ML estimates for known or invented materials (not first-principles results).

compound	symmetry	system	theory	remark	result
Pnma CaZrO<sub>3</sub> (001)/Pnma CsPbBr<sub>3</sub> (010) junction	-	-	ML-r²SCAN+rVV10 with HSE06 band edges	-	ΔE<sub>v</sub> (film relative to the substrate) -2.1 eV
Cs<sub>2</sub>MnCoW<sub>3</sub>S<sub>16</sub> (010)	P2<sub>1</sub>/c, monoclinic	-	ML-r²SCAN+rVV10	-	valence band maximum below the vacuum level 4.6 eV
amorphous Si58Mo25Sr17 oxide	-	-	ML-r²SCAN+rVV10	a learned potential made the glass	mass density 3.4 g cm⁻³
P4/mmm MnPt (001)/R3m Sb<sub>2</sub>TeSe<sub>2</sub> (0001) stack	-	-	ML-r²SCAN+rVV10 with HSE06 band edges	this method failed a lab check	Schottky barrier to the conduction band -0.2 eV
Fm-3m Ir(111) on P21/m ZrS3(001)	-	-	ML-r²SCAN+rVV10	this method failed a lab check	W<sub>sep</sub> 1.6 J/m^2
Co (0001) on Nb-terminated Nb<sub>2</sub>AlC (0001)	-	-	ML-r²SCAN+rVV10	this method failed a lab check	W<sub>sep</sub> 5.1 J/m^2
SrSi on AlGaN2(000-1)	-	-	ML-r²SCAN with HSE06 band edges	this method failed a lab check	Schottky barrier to the conduction band 2.3 eV
NiZr6Br15	Im-3m	-	ML-DFT-r2SCAN	without LO-TO splitting	maximum zone-center phonon frequency (no LO-TO splitting) 255 1/cm
Sn<sub>3</sub>HgW<sub>9</sub>Se<sub>20</sub>S<sub>17</sub>	R-3, rhombohedral	-	ML-DD-r²SCANH with spin-orbit coupling	-	predicted E<sub>g</sub> 1.3 eV
K<sub>2</sub>Na<sub>4</sub>Co<sub>2</sub>Ni<sub>2</sub>Pd	R-3, rhombohedral	-	ML-DFT-r2SCAN	-	enthalpy of formation 0.2 eV/atom
InP	P6<sub>3</sub>mc, hexagonal	S dopant on a P site, at the chemical potential limit most favorable to the defect	ML-r²SCAN+rVV10 with HSE06 band edges	further charges may be stable	defect formation enthalpy with the Fermi energy at midgap 0.0 eV
NiAu<sub>3</sub>Sn<sub>4</sub> (0001)	P6<sub>3</sub>mc, hexagonal	-	ML-RPBE	-	energy of adsorption of HCOO (GGA-RPBE) -0.7 eV
monolayer ZrS3 on ZrN(100)	-	-	ML-r²SCAN+rVV10 with HSE06 band edges	this method failed a lab check	Schottky barrier to the conduction band 0.2 eV
KMnHf<sub>2</sub>F<sub>11</sub>	C2/m, monoclinic	-	ML-r²SCAN+U	-	conduction-band effective mass 3 m0
P6<sub>3</sub>mc PbI<sub>2</sub> (0001) [4H polytype] on an I4/mmm Dy<sub>2</sub>O<sub>2</sub>Te (101) substrate	-	-	ML-r²SCAN+rVV10	this method failed a lab check	W<sub>sep</sub> 0.4 J/m^2
K<sub>2</sub>LiHf<sub>3</sub>H<sub>6</sub>N<sub>7</sub>	P2<sub>1</sub>/m, monoclinic	-	ML-DFT-HSE06	-	electronic dielectric constant 4.0